# ML estimates for possibly hypothetical materials (not calculations)

When V_N^{0} in N1 Y1 Zr2 in P63/mmc (N-rich conditions) is calculated with ML-r2SCAN, the formation energy is 4.46 eV. We ran ML-r2SCAN on Fe2 Ge1 Mg1 N4 in Pmn21 and found that its formation energy is -0.41 eV/atom. We ran ML-DD-r2SCANH with spin-orbit coupling on Be1 S2 Zn1 in F-43m and found that its estimated band gap is 4.56 eV. We ran ML-r2SCAN on Ba1 Mg2 S3 in Cmcm and found that its hole mass is 0.96 m_e.